Task: estimate the ML-r2SCAN result for a neutral Zn vacancy in Mg4PdZn3 (P4/mmm) (Zn-rich).
Answer: formation enthalpy 0.3 eV

Q: What does ML-HSE06 give for N on Te's site in Ag2CdGeTeSe3 (Cm) (remark: further charges may be stable)?
A: The ε(-/0) − E_v is 0.1 eV.

Task: estimate the ML-r2SCAN+rVV10 with HSE06 band edges result for LaZn5(0001) [P6/mmm] on top of MgTe(10-10) [P6_3mc] (remark: this method failed a lab check).
Answer: φ_Bn 1.4 eV

Task: estimate the ML-r2SCAN result for triclinic ZnInSnSe4 (P-1, No. 2).
Answer: modulus of rigidity 17 GPa

Task: estimate the ML-r2SCAN+rVV10 result for Pnnm Pd2B(010) on I-4 Ni3P(110) (remark: this method failed a lab check).
Answer: work of separation W_sep 2.5 J m⁻²

Task: estimate the ML-r2SCAN+rVV10 result for melt-quenched amorphous Te34Se66 (at.%) (remark: a learned potential made the glass).
Answer: mass per unit volume 4.9 g/cc

Q: What does ML-r2SCAN give for monoclinic MgCd2Hg2Sb2Cl4 (Cc, No. 9)?
A: The ion-clamped dielectric constant is 6.1.

Q: What does ML-r2SCAN with HSE06 band edges give for a P vacancy (V_P) in orthorhombic TaNi4PO9 (Amm2, No. 38) (in the growth that favours it most) (remark: further charges may be stable)?
A: The defect formation enthalpy with the Fermi energy at midgap is 4.6 eV.

Task: estimate the ML-HSE06 result for P on As's site in Ga31BiAs8P24 (R3m) (remark: further charges may be stable).
Answer: ε(0/+) − E_v 0.0 eV

Q: What does ML-r2SCAN+U give for the (105) surface of GdPaO4 (I41/amd)?
A: The IP is 6.5 eV.

Task: estimate the ML-HSE06 result for monoclinic OsTaO3 (110) (C2/m, No. 12) (from the bulk band edges).
Answer: IP 5.3 eV

Task: estimate the ML-r2SCAN with hybrid band edges result for the a-B0.8Si0.2O1.6/4H-SiC interface (remark: a learned potential made the glass; this method failed a lab check).
Answer: electron barrier height 3.7 eV

Q: What does ML-r2SCAN+rVV10 with HSE06 band edges give for I4/mmm In(110) on Pna21 MgGeN2(010) (remark: this method failed a lab check)?
A: The φ_Bn is 1.7 eV.

Q: What does ML-r2SCAN+rVV10 give for monoclinic AgHgSbSe2 (110) (C2/c, No. 15) (from the bulk band edges)?
A: The IP is 5.0 eV.

Task: estimate the ML-r2SCAN+rVV10 with HSE06 band edges result for Pt3Sn(111)/ZrSe3 monolayer (remark: this method failed a lab check).
Answer: φ_Bn 0.3 eV

Task: estimate the ML-HSE06 on a learned potential's paths result for Ac vacancy hopping in tetragonal AcVO4 (I4_1/amd, No. 141) (ion charge: 3, path: the easiest).
Answer: diffusion barrier 2.0 eV

Q: What does ML-r2SCAN give for a dilute P solute in Ir (Fm-3m)?
A: The enthalpy of solution from the pure element is 1.2 eV.

Q: What does ML-r2SCAN+rVV10 give for NiAl(110) [Pm-3m]/Ag3Sn(021) [Pmmn] (remark: this method failed a lab check)?
A: The work of separation W_sep is 2.1 J m⁻².

Q: What does ML-r2SCAN give for Ra3Sc6Zn2Rh4 (Cm)?
A: The estimated VBM–CBM gap is 0.0 eV.

Task: estimate the ML-r2SCAN result for largely disordered Mo3Ca on amorphous HfO2 (remark: a learned potential made the glass; this method failed a lab check).
Answer: effective work function (EWF) 3.5 eV

Task: estimate the ML-r2SCAN result for tetragonal TlCa4RhF12 (110) (I4_1md, No. 109).
Answer: ΔE_S* (r2SCAN) -0.1 eV

Q: What does ML-PBEsol + spin-orbit coupling give for HfV2 (P63/mmc)?
A: The intrinsic resistivity at 300 K is 178 micro-ohm cm.

Task: estimate the ML-r2SCAN+U result for a neutral O vacancy (V_O) in hexagonal Ba3NiOs2O9 (P6_3/mmc, No. 194) (O-rich).
Answer: formation enthalpy 4.1 eV

Task: estimate the ML-r2SCAN result for the V3B2/CdS(0001) interface.
Answer: interfacial energy 0.8 J m⁻²

Q: What does ML-RPBE give for triclinic LiMgFeCr2NbO8 (001) (P-1, No. 2)?
A: The O adsorption energy (RPBE) is 0.4 eV.

Q: What does ML-HSE06 give for trigonal KCsSc2Br8 (P3, No. 143)?
A: The estimated VBM–CBM gap is 4.5 eV.

Task: estimate the ML-HSE06 result for orthorhombic CuSiB6 (Cmce, No. 64).
Answer: estimated VBM–CBM gap 1.7 eV

Q: What does ML-HSE06 give for orthorhombic BeSb2 (Pna2_1, No. 33)?
A: The estimated VBM–CBM gap is 1.0 eV.

Task: estimate the ML-r2SCAN result for melt-quenched amorphous Ge7Sb28Se61S4 (at.%) (remark: a learned potential made the glass).
Answer: static k value 20

Q: What does ML-HSE06 + spin-orbit coupling give for the GaAsP (P fraction 0.0625)–In0.5Al0.5As0.5P0.5 heterointerface, coherently strained to (001)-oriented InP (remark: this method failed a lab check)?
A: The conduction band discontinuity ΔE_c (positive if higher in In0.5Al0.5As0.5P0.5) is 0.5 eV.

Q: What does ML-r2SCAN give for a neutral Ir vacancy (V_Ir) in hexagonal Ta3IrC2 (P6_3/mmc, No. 194) (Ir-rich)?
A: The formation enthalpy is 2.0 eV.

Q: What does ML-r2SCAN+U give for CsMnGaF6 (Imma)?
A: The effective mass of a hole (m*_h) is 13 mₑ.